Estimates, from a fitted model

Columns: ML-estimated band gap [eV]; ML-estimated shear modulus [GPa]; ML-estimated point of fusion [kelvins]; ML-estimated polycrystalline Young's modulus [GPa]
Ta0.5Hf0.5N0.6O1.4: 2.4 111 2232 280
SmNb0.91Sb0.09O4: 4.6 61 2013 160
Tl5C6S6: 2.2 8.9 695 23
Tl0.4K1.6SnAs2S6: 1.9 12.3 769 31
BaLuCsS3 [Cmcm, orthorhombic]: 3.5 22.1 1762 55
AlSeAsS3: 2.4 12.1 872 30
Sn2SbS0.71Se1.29I3: 1.5 10.2 681 25
Al2.4Ga1.6ZnTe7: 1.7 19.2 1186 49
Dy4Mo4Se11 [Pbam, orthorhombic]: 0.44 36.7 1677 90
RbDy2SbS7: 2.1 18.3 1175 46
Al0.76In0.24As0.56Sb0.44: 1.5 32.7 1268 80
BaPbGe2O6: 3.7 34.3 1381 90
ScGeTe3: 0.71 17.2 1150 43
AlRb2Se8: 2.0 8.6 727 21
Na5Nd4Mn4O16F: 2.0 62 1687 150
CsGaO3: 4.2 17.0 1046 45
CsSnBr1.4Cl1.6: 2.3 9.1 650 24
Mn0.3Zn0.7O: 3.0 42.3 1827 110
La3TlCuS7: 2.0 28.7 1468 74
Li2Ga3AgSe6: 2.4 18.9 1079 50
Fe0.5Co0.5PS: 0.19 120 1390 280
NbS0.89N0.8P0.2: 1.0 88 1746 220
In0.05Al0.95Sb: 1.6 30.0 1214 74
Na3ErP2: 1.5 29.2 1343 70